At the ML-r²SCAN level, La3Cu2Pd (P-3m1) shows a R at the reflectance dip of 45.7 %.

According to ML-r²SCAN, LaScIr2Ga4 intermetallic (I4/mmm) has a R at the reflectance dip of 45.9 %.

According to ML-r²SCAN, the indium titanium nitride InTiN2 (P4/nmm) has a R at the reflectance dip of 20.1 %.

At the ML-r²SCAN level, MnAl5Ni3Pd5 (R-3m) shows a R at the reflectance dip of 41.8 %.

According to ML-r²SCAN+rVV10, Sc3GeS2 (P-3m1) has a R at the reflectance dip of 36.7 %.

At the ML-r²SCAN level, Ca4AgZn2 intermetallic (I4/mmm) shows a R at the reflectance dip of 42.5 %.

At the ML-r²SCAN+rVV10 level, Sr2MgZnBi4 (I-4m2) shows a R at the reflectance dip of 25.9 %.

According to ML-r²SCAN, Sr2Ti2O5 (Imma) has a R at the reflectance dip of 10.9 %.

According to ML-r²SCAN, La2YAg2Pt intermetallic (R-3m) has a R at the reflectance dip of 35.1 %.

At the ML-r²SCAN level, Hf5CSb3 (P63/mcm) shows a R at the reflectance dip of 45.3 %.

According to ML-r²SCAN, Y4ScIn2 intermetallic (R-3m) has a R at the reflectance dip of 42.0 %.

According to ML-r²SCAN, Sr4Zn3Ir2 intermetallic (C2/m) has a R at the reflectance dip of 42.0 %.

According to ML-r²SCAN, the dysprosium iron germanide Dy6FeGe2 (Fm-3m) has a R at the reflectance dip of 43.6 %.

At the ML-r²SCAN+rVV10 level, Ba2GeTeSe5 (Cmc21) shows a R at the reflectance dip of 25.2 %.

At the ML-r²SCAN level, ScSrGa intermetallic (P4/nmm) shows a R at the reflectance dip of 41.7 %.

According to ML-r²SCAN, Ca2NbPt4Cu3 (Pmmm) has a R at the reflectance dip of 50.9 %.

At the ML-r²SCAN level, Hf3Ga5Co6PdPt9 (P4/mmm) shows a R at the reflectance dip of 48.8 %.

According to ML-r²SCAN, Sr3ScNb2O9 (P-3m1) has a R at the reflectance dip of 1.9 %.

According to ML-r²SCAN, the gold nitride Au4N (Pm-3m) has a R at the reflectance dip of 33.7 %.

According to ML-r²SCAN, the yttrium indium platinum nitride Y8In2PtN (I-4m2) has a R at the reflectance dip of 41.6 %.

According to ML-r²SCAN+rVV10, Sr2SiZnBi4 (I-4m2) has a R at the reflectance dip of 41.3 %.

At the ML-r²SCAN+rVV10 level, Ba2ZnMg intermetallic (R3m) shows a R at the reflectance dip of 40.9 %.

At the ML-r²SCAN level, the zirconium cobalt carbide Zr8Co2C (C2/m) shows a R at the reflectance dip of 50.0 %.

According to ML-r²SCAN, Sc6Ga2CN (Fm-3m) has a R at the reflectance dip of 45.7 %.